Estimates, from a fitted model

# ML-estimated band gap [electronvolts]; ML-estimated thermal conductivity [W m⁻¹ K⁻¹]; ML-estimated Debye temperature [K]; ML-estimated highest phonon frequency ω_max [cm⁻¹]; ML-estimated linear thermal expansion coefficient [10⁻⁶/K]
Ir0.7Pt0.3Se2, 0.81, 4.65, 221, 253, 10.7
SiN0.05O1.95, 8.06, 5.2, 596, 1225, 11.1
K2AgCl2I, 3.64, 0.461, 168, 203, 33.7
Bi2InTe4Br, 0.62, 0.51, 152, 146, 19.2
Al0.135Ga0.365In0.5Ge0.06P0.94, 1.89, 5.9, 357, 425, 5.7
ScRbSe2, 2.40, 1.99, 251, 263, 16.9
Mn0.995La0.005O, 3.79, 8.3, 506, 294, 12.2
Ba0.5TaO3, 3.65, 2.54, 394, 902, 7.1
Tl2Cd3Te3.92Ru0.08, 1.17, 0.465, 128, 172, 17.1
Sb6SnTe10, 0.32, 0.78, 168, 160, 18.3
Sr0.05Eu0.95Cd2Sb2, 0.51, 1.80, 181, 143, 15.1
C2/m Bi0.2Sb0.8I, 0.76, 0.55, 119, 158, 28.1
Ag2NaSb, 0.60, 8.6, 159, 175, 30.4
TiC4O4Cl, 3.18, 3.68, 264, 2046, 11.9
NaSn0.4Ge0.6As, 0.79, 1.75, 250, 269, 19.2
Pnma EuGaS2O9, 3.78, 3.05, 398, 1255, 10.4